Machine-learning estimates, not calculations

1. monoclinic zirconium tritelluride (001)/hexagonal Pt₂Si₃(101̄0) junction: ML-predicted r²SCAN+rVV10 W_sep 0.64 J/m²
2. tetragonal tin dioxide (100)/orthorhombic RbO(011) junction: ML-predicted r²SCAN+rVV10 W_sep 0.64 J/m²
3. film of zirconium(0001) on Ta-terminated tantalum nitride (0001) (ε-TaN structure): ML-predicted r²SCAN+rVV10 (remark: this method has passed no lab check, and failed one on pairs that react) W_sep 4.74 J/m²
4. fcc copper(100)/tetragonal MnPd(001) junction: ML-predicted r²SCAN+rVV10 W_sep 3.02 J/m²
5. cubic niobium monoxide (100)/NaCl-type terbium nitride (100) junction: ML-predicted r²SCAN+rVV10 (remark: this method failed a lab check: work of separation) W_sep 2.91 J/m²
6. R-3m LiPb(01-12) on Fd-3m MgCu2(100): ML-predicted r²SCAN+rVV10 W_sep 1.65 J/m²
7. tetragonal Nb₅Te₄(110)/cubic TiW(100) [bcc (100)] junction: ML-predicted r²SCAN+rVV10 W_sep 1.99 J/m²
8. CuAu-I-type platinum manganese (001)/β-Co(110) junction: ML-predicted r²SCAN+rVV10 W_sep 4.45 J/m²
9. cubic lanthanum tristannide (100)/cubic trivanadium silicide (111) junction: ML-predicted r²SCAN+rVV10 W_sep 3 J/m²
10. Fm-3m Co2MnGa(100) on F-43m GaP(100): ML-predicted r²SCAN+rVV10 (remark: this method failed a lab check: work of separation) W_sep 3.34 J/m²
11. orthorhombic ruthenium diboride (001)/A15 Nb₃Te(111) junction: ML-predicted r²SCAN+rVV10 W_sep 4.4 J/m²
12. hexagonal yttrium disilicide (101̄1)/tetragonal praseodymium oxybromide (001) junction: ML-predicted r²SCAN+rVV10 (remark: this method failed a lab check: work of separation) W_sep 0.27 J/m²